Output of a DFT surrogate for materials that may not exist (not simulated directly).

When the point defect Sn_Sc in ZnSc₃ON₃ (P1, #1) is calculated with ML-HSE06 (remark: further charges may be stable), the (+/0) CTL above the VBM is 2.17 eV. We ran ML-r²SCAN+rVV10 with HSE06 band edges on the point defect Sr_Ag in Ag₂In₂Te₃S (C2, #5) (remark: further charges may be stable) and found that its (+/0) CTL above the VBM is 1.07 eV. When the point defect Ca_Fe in CaFeSn₂O₆ (P4₂/nmc, #137) is calculated with ML-HSE06 (remark: further charges may be stable), the (+/0) CTL above the VBM is 1.07 eV. When N on O's site in Sc11O15N (P1) is calculated with ML-HSE06 (remark: further charges may be stable), the (+/0) CTL above the VBM is 0.91 eV.